Cr7CuB16Rh40Au16 in P4/mbm, no. 127
functional: ML-r2SCAN meta-GGA
states at the Fermi level: 0.510 per eV per atom

La3Sc3AlInS2 in Pmm2, no. 25
functional: ML-r2SCAN+rVV10
states at the Fermi level: 0.695 per eV per atom

HgMn2S4 (mercury manganese sulfide) in Fd-3m, no. 227
functional: ML-r2SCAN meta-GGA
states at the Fermi level: 0.367 per eV per atom

intermetallic MgCo4Ga8 in I4/mmm, no. 139
functional: ML-r2SCAN meta-GGA
states at the Fermi level: 0.433 per eV per atom

intermetallic LaCa4Ag2 in P2_1/m, no. 11
functional: ML-r2SCAN meta-GGA
states at the Fermi level: 0.88 per eV per atom

intermetallic Ca2Pt2Al3 in C2/m, no. 12
functional: ML-r2SCAN meta-GGA
states at the Fermi level: 0.359 per eV per atom

intermetallic Ca3MgGa in Cmcm, no. 63
functional: ML-r2SCAN meta-GGA
states at the Fermi level: 0.575 per eV per atom

intermetallic La5Cu2Zn5 in C2/m, no. 12
functional: ML-r2SCAN meta-GGA
states at the Fermi level: 0.85 per eV per atom

KNi6 in Pnma
functional: ML-r2SCAN meta-GGA
states at the Fermi level: 0.94 per eV per atom

Ba5Sb2Zn3Sn in P-6m2, no. 187
functional: ML-r2SCAN meta-GGA
states at the Fermi level: 0.142 per eV per atom

Y8PdTe4Se3 in R-3m, no. 166
functional: ML-r2SCAN+rVV10
states at the Fermi level: 0.409 per eV per atom

NaGe2Sb2O in P4/mmm
functional: ML-r2SCAN meta-GGA
states at the Fermi level: 0.222 per eV per atom

intermetallic MgIr3Al2 in Cmmm, no. 65
functional: ML-r2SCAN meta-GGA
states at the Fermi level: 0.173 per eV per atom

Ba2Ag4GeSb3 in P-4m2, no. 115
functional: ML-r2SCAN+rVV10
states at the Fermi level: 0.347 per eV per atom

YTiSi in I4/mmm
functional: ML-r2SCAN meta-GGA
states at the Fermi level: 0.475 per eV per atom

intermetallic Nb2PdPt9W6 in P2, no. 3
functional: ML-r2SCAN meta-GGA
states at the Fermi level: 0.526 per eV per atom

Cr2CoIrAs2 (chromium cobalt iridium arsenide) in Ibam, no. 72
functional: ML-r2SCAN meta-GGA
states at the Fermi level: 0.401 per eV per atom

intermetallic ScPd4Pt3 in P4/mmm, no. 123
functional: ML-r2SCAN meta-GGA
states at the Fermi level: 0.97 per eV per atom

intermetallic NaPd3Hg4Tl in P6/mmm, no. 191
functional: ML-r2SCAN meta-GGA
states at the Fermi level: 0.340 per eV per atom

TiNiAgAl in P21
functional: ML-r2SCAN meta-GGA
states at the Fermi level: 0.510 per eV per atom

Ca5Mg12Zn10Sb3 in P4/mmm
functional: ML-r2SCAN meta-GGA
states at the Fermi level: 0.317 per eV per atom

intermetallic MnVW4 in C2/m, no. 12
functional: ML-r2SCAN meta-GGA
states at the Fermi level: 0.527 per eV per atom

intermetallic Sr2CuGa3 in P6_3/mmc, no. 194
functional: ML-r2SCAN meta-GGA
states at the Fermi level: 0.381 per eV per atom

intermetallic Sc2Al5Sn in P31m, no. 157
functional: ML-r2SCAN meta-GGA
states at the Fermi level: 0.360 per eV per atom

Zr3Ni2Si3 in Cmcm
functional: ML-r2SCAN meta-GGA
states at the Fermi level: 0.524 per eV per atom

Ti2B2Te6MoRu2 in P-1, no. 2
functional: ML-r2SCAN+rVV10
states at the Fermi level: 0.230 per eV per atom

intermetallic La2PtAu3Zn4 in P-4m2, no. 115
functional: ML-r2SCAN meta-GGA
states at the Fermi level: 0.590 per eV per atom

intermetallic La2Cu2Pb in Cmmm, no. 65
functional: ML-r2SCAN meta-GGA
states at the Fermi level: 0.73 per eV per atom

Sc3W4B7 in Cmcm
functional: ML-r2SCAN meta-GGA
states at the Fermi level: 0.245 per eV per atom

intermetallic Zn16Ga8Pd3Pt27 in Imm2, no. 44
functional: ML-r2SCAN meta-GGA
states at the Fermi level: 0.253 per eV per atom

La4H3 (lanthanum hydride) in I4/mmm, no. 139
functional: ML-r2SCAN meta-GGA
states at the Fermi level: 0.73 per eV per atom

BaPdScGe2 (barium palladium scandium germanide) in I-4m2, no. 119
functional: ML-r2SCAN meta-GGA
states at the Fermi level: 0.457 per eV per atom